Estimates, from a fitted model

# ML-estimated Debye temperature [K]; ML-estimated elastic modulus [GPa]
BiIrO₆Sr₂: 316, 117
GaMgP: 371, 85
YAgAl: 297, 104
Au₂Ta: 240, 188
Al₉Cu₂Sr: 421, 113
GePSr: 301, 80
FeGeLa: 254, 86
Pr0.63La0.37Ag0.4Te2 [Pbcm]: 199, 63